Estimates, from a fitted model

Q: What is the ML-estimated highest phonon frequency ω_max of CdMoPbO5?
A: 870 cm^-1. Q: What is the ML-estimated highest phonon frequency ω_max of CaMg(SnO3)2?
A: 720 cm^-1. Q: What is the ML-estimated highest phonon frequency ω_max of PbSeF4?
A: 520 cm^-1.